Surrogate-model predictions

alpha-Al2O3 [R-3c], La on Al's site next to interstitial F by ML-predicted DFT-HSE06 (remark: shallow levels aren't counted) => E(0/-) - E_VBM 2.01 eV
hafnium zirconate [Pc], nearest-neighbor Ca_{Zr}–Sb_{Zr} pair, modeled as an ordered alloy by surrogate DFT-HSE06 (remark: shallow levels aren't counted) => E(-/3-) - E_VBM 4.21 eV
monoclinic ZrO2 [P21/c], Ca on Zr's site next to Mg on Zr's site by ML-estimated DFT-HSE06 (remark: shallow levels aren't counted) => E(2-/4-) - E_VBM 2.05 eV
α-quartz GeO2 [P3121], Hf on Ge's site next to interstitial Co by surrogate DFT-HSE06 (remark: shallow levels aren't counted) => E(+/-) - E_VBM 4.93 eV
2H-moly disulfide, nearest-neighbor Be_{Mo}–Mn_{Mo} pair by ML-DFT-HSE06 (remark: shallow levels aren't counted) => E(0/-) - E_VBM 0.17 eV
o-hafnium(IV) oxide [Pca21], nearest-neighbor Fe_{Hf}–Na_{Hf} pair by ML-estimated DFT-HSE06 (remark: shallow levels aren't counted) => E(-/2-) - E_VBM 1.5 eV
wurtzite gallium mononitride [P63mc], nearest-neighbor C_{N}–N_{i} pair by ML-estimated DFT-HSE06 (remark: shallow levels aren't counted) => E(0/-) - E_VBM 2.98 eV
α-quartz SiO2 [P3221], Ca on Si's site next to a vacancy of Si by surrogate DFT-HSE06 (remark: shallow levels aren't counted) => E(2-/3-) - E_VBM 5.55 eV